Q: What does ML-r2SCAN give for monoclinic Na2LiGaF6 (P21/c)?
A: The electronic permittivity is 2.01.

Q: What does ML-r2SCAN with HSE06's shift give for amorphous Hf93La7 oxynitride with 10% N (remark: a learned potential made the glass; this method failed a lab check)?
A: The estimated Tauc gap is 4.35 eV.

Q: What does ML-r2SCAN give for InBi3N4 (Cm) (remark: without LO-TO splitting)?
A: The highest zone-center phonon frequency is 725 cm-1.

Q: What does ML-HSE06 on a learned potential's paths give for Cu migration by the interstitial mechanism in Cu2InGaTe4 (I-42m) (charge: 1, path: the easiest)?
A: The migration barrier is 0.20 eV.

Task: estimate the ML-r2SCAN+rVV10 with HSE06 band edges result for the RbCl(100) (Fm-3m)/CdZnTe2(001) (P-4m2) [zincblende (100)] heterojunction.
Answer: valence offset (film less substrate) -3.22 eV

Task: estimate the ML-HSE06 result for monoclinic NaLaP2O7 (P21/c).
Answer: estimated band gap 7.27 eV

Task: estimate the ML-r2SCAN result for V3Pd on 3C-SiC(001).
Answer: interface energy 1.73 J/m²

Task: estimate the ML-r2SCAN+rVV10 with HSE06 band edges result for the HfZrO4(001) (P21) [ferroelectric hafnia (100)]/CdTe(100) (F-43m) heterojunction.
Answer: valence offset (film less substrate) -3.58 eV

Q: What does ML-r2SCAN+rVV10 with HSE06 band edges give for WN(10-10) (P-6m2) on Sc2Si2O7(010) (C2/m) (remark: this method failed a lab check)?
A: The electron barrier is 2.84 eV.

Task: estimate the ML-r2SCAN with hybrid band edges result for an amorphous GaYO3/GaP stack (remark: a learned potential made the glass; this method failed a lab check).
Answer: electron barrier 0.54 eV

Q: What does ML-HSE06 with spin–orbit coupling give for In0.1875Al0.1875Ga0.625Sb/In0.9375Al0.0625As0.875Sb0.125 on GaAs(001) (remark: this method failed a lab check)?
A: The hole barrier from the first layer into the second is 0.65 eV.

Q: What does ML-r2SCAN give for Ba3(BO3)P (P-6)?
A: The estimated band gap is 1.81 eV.

Task: estimate the ML-HSE06 result for a tetragonal MgSiAs2(211) slab (I-42d) (from the bulk band edges).
Answer: ionization energy 5.49 eV

Task: estimate the ML-r2SCAN+rVV10 with HSE06 band edges result for R-3m KLaO2(10-11) on F-43m AlSb(110).
Answer: valence offset (film less substrate) -2.09 eV

Task: estimate the ML-r2SCAN result for the interface between Pt and ZnO(0001).
Answer: interface energy 1.40 J/m²

Task: estimate the ML-HSEsol result for ZnGa2SnAs4 (I-42m) (remark: without LO-TO splitting).
Answer: highest zone-center phonon frequency 264 cm-1

Task: estimate the ML-r2SCAN result for monoclinic IrP2O7 (P21).
Answer: hole mass 5.4 m_e

Task: estimate the ML-PBEsol result for hexagonal TlTi4N3 (P63/mmc).
Answer: phonon-limited resistivity at 300 K 43.8 μΩ cm

Q: What does ML-r2SCAN+rVV10 give for 1L MoTe2 supported on Ta(110)?
A: The unrelaxed work of separation is 1.57 J/m².

Q: What does ML-r2SCAN give for Ba2Au3Zn4Sn (P-4m2)?
A: The bulk modulus is 61 GPa.

Q: What does ML-PBEsol give for hexagonal B5Ir3 (P63/mmc)?
A: The formation energy is -0.15 eV/atom.

Q: What does ML-HSE06 give for the (010) surface of Sr3Sn2O7 (Cmc21) (from the bulk band edges)?
A: The ionization energy is 5.47 eV.

Task: estimate the ML-r2SCAN result for the (011) face of orthorhombic Bi2O2(SO4) (Ccce) (from the bulk band edges).
Answer: ionization energy 6.60 eV

Q: What does ML-r2SCAN give for the Cu host with Li solute at T = 900 K?
A: The free energy of segregation to grain boundaries is -0.23 eV.

Q: What does ML-r2SCAN give for tetragonal AgReO4 (I41/a)?
A: The hole mass is 3.8 m_e.

Task: estimate the ML model of a dielectric-dependent hybrid with spin–orbit coupling result for a SrHfxTi1−xO3 (x = 0.75)/PbSnO3 heterostructure on LaInO3(001) (remark: this method failed a lab check).
Answer: electron barrier from the first layer into the second -1.04 eV

Task: estimate the ML-r2SCAN result for the (212) surface of ZrMoN2 (Pnma).
Answer: work function 3.53 eV

Task: estimate the ML-r2SCAN, without spin-orbit coupling, averaged at 300 K, over all directions result for monoclinic MgBeSe2 (Cm).
Answer: mean hole mass 0.81 mₑ

Q: What does ML-r2SCAN+rVV10 give for a tetragonal LiGeB2(001) slab (P4/mmm)?
A: The surface energy is 0.92 J/m2.

Q: What does ML-r2SCAN+rVV10 with HSE06 band edges give for 1L PtTe2 supported on NbC(100) (remark: this method failed a lab check)?
A: The electron barrier is 0.50 eV.

Task: estimate the ML-HSE06 with spin–orbit coupling result for a Si1−xGex (x = 0.875)/HgxZn1−xS (x = 0.3125) heterostructure on GaAs(110) (remark: this method failed a lab check).
Answer: hole barrier from the first layer into the second 1.60 eV

Task: estimate the ML-r2SCAN+rVV10 result for C2/m TaSb2(10-1) on P-3m1 MgAl2C2(0001) (remark: this method failed a lab check).
Answer: work of separation 0.65 J/m²